Learned estimates of DFT results for possibly hypothetical materials (not simulated directly)

Calculations on amorphous Si58P17Nb16Ir9 oxide with ML-r²SCAN with HSE06's shift (remark: a learned potential made the glass; this method failed a lab check) yield a predicted band gap energy by the Tauc method of 4.35 eV. With ML-r²SCAN+rVV10, we obtain for Ba3Ga2O5I2 in Cmc21 an elastic shear modulus of 20.0 GPa. Calculations on an amorphous SiO2/HfO2 stack with an oxide layer whose cations are 75% ytterbium and 25% niobium with ML-DFT-r2SCAN (remark: a learned potential made the glass; this method failed a lab check; the HfO2 is largely crystalline) yield a threshold voltage shift of -0.135 V. With ML-r²SCAN with HSE06 band edges, we obtain for ZnS(001) contacted by YGe (remark: this method failed a lab check) an n-type Schottky barrier height of 0.86 eV. With ML-r²SCAN+rVV10, we obtain for Fm-3m Co2FeAl(100) on P63mc AlN(11-20) (remark: this method failed a lab check) an interfacial work of separation of 2.88 J m⁻². With ML-r²SCAN+rVV10, we obtain for a (0 0 1)-oriented surface of BaAg4Te3 in P4/mmm, No. 123 a surface energy σ of 0.50 J m⁻². Calculations on CoPt3Si8 in Pm-3m, No. 221 with ML-DFT-r2SCAN yield a formation energy from the elements of -0.43 eV/atom. With ML-r²SCAN+rVV10, we obtain for the HfN(100)–single-layer HfSe2 interface an unrelaxed W_sep of 1.63 J m⁻². Calculations on the PdTe2–single-layer BiOBr interface with ML-r²SCAN+rVV10 with HSE06 band edges (remark: this method failed a lab check) yield an n-type Schottky barrier height of -0.07 eV. With ML-DFT-HSE06, we obtain for a (0 1 0)-oriented surface of calcium azide (Ca(N3)2) in Fddd, No. 70 (from the bulk band edges) an ionization energy of 7.06 eV. Calculations on Mg solute in Al at 900 K with ML-DFT-r2SCAN yield a ΔG_seg at grain boundaries of -0.31 eV. With ML-r²SCAN+rVV10, we obtain for melt-quenched amorphous Si0.266C0.658N0.076:H (21 at.% H, ρ = 1.980 g/cm³) (remark: a learned potential made the glass) a formation energy of 0.19 eV/atom.